# Values estimated by a neural network for materials that may not exist

According to an ML model of the study of a defect (r2SCAN+rVV10, against HSE06's band edges), Pt on Cs's site in Cs2SrHgBi2 [Pmc21] (remark: further charges may be stable) has an energy of formation of the defect with the Fermi energy at the gap centre, in the growth limit that favours it of 2.04 eV.
According to ML-r²SCAN, Zn5K2As4 [Cmcm] has a high-frequency dielectric constant ε_∞ (r2SCAN) of 11.3.